# Estimates from a network trained on simulations for possibly hypothetical materials (not first-principles results)

Co (0001)/rutile-type MgF2 (110) was studied in ML-r2SCAN+rVV10 with HSE06 band edges, where its electron barrier equals 3.05 eV.